compound	space group	case	theory	remark	result
YB12/Ga2AsP(110) interface	-	-	ML-r²SCAN with HSE06 band edges	this method failed a lab check	electron barrier 0.81 eV
In2AuAg8	#12	neutral Ag vacancy defect (VAg), Ag-rich limit	ML-DFT-r2SCAN	-	formation energy 0.43 eV
c-BN(110) covered by Si(100)	-	-	ML-r²SCAN+rVV10 with HSE06 band edges	-	valence offset (film less substrate) 2.58 eV
Sn2Au	#205	(211) facet	ML-DFT-r2SCAN	-	surface energy 0.56 J/m²
In0.8125Al0.1875As0.5P0.5/ZnxCd1−xSe (x = 0.5) heterojunction on a (001) InP substrate	-	-	ML-HSE06 + spin-orbit coupling	this method failed a lab check	hole barrier from the first layer into the second 0.55 eV
Sc2AlZn3Ge4Pd4	#26	-	ML-DFT-r2SCAN	-	plasma frequency 3.53 eV
amorphous Fe78B17Co5	-	-	ML-DFT-r2SCAN	a learned potential made the glass	density 7.46 g/cm³
Ga3HoTi4	#123	-	ML-DFT-r2SCAN	-	formation energy -0.43 eV per atom